Estimates, from a fitted model

Columns: ML-estimated band gap [eV]; ML-estimated volume per atom [Å³/atom]
Ca6As10S2O27 = 4.37, 15.03
Cs3NaW2O8 = 5.30, 20.5
Ce0.95Ta0.05O2 = 3.23, 13.38
CdY4O7 = 4.70, 14.51
BiGa2InSrSe7 = 1.86, 27.1
In0.77Ga0.23P = 1.64, 24.1
HfHo2Se5 = 0.81, 23.0
Cs0.2Rb0.8SbS2O8 = 4.57, 15.38
Sr0.98Eu0.02Al2O4 = 6.54, 13.89
CsCu2TeS6 = 1.82, 24.4
AgScBaS3 = 2.24, 22.5
KBi3O5 = 2.77, 18.30
Cs0.9KRb0.1O = 2.37, 25.9
Cu6Si6O24Li12 = 3.35, 10.06
YbHoSe3 = 1.44, 25.5
BaTeS3 = 2.22, 28.4
LuSmO3 = 5.45, 13.96
InSe0.5Te0.5 = 0.78, 29.8
Cu0.9Ni0.1Rh2O4 = 0.95, 10.75
BaBClO2 = 6.25, 17.88
GaSiTe3 [P-31m] = 1.01, 29.5
GaP0.44Sb0.56 = 1.32, 24.4
Cu3Ga4PrO12 = 1.56, 9.95
Cs3Sb0.3Bi1.7Cl9 = 2.99, 33.4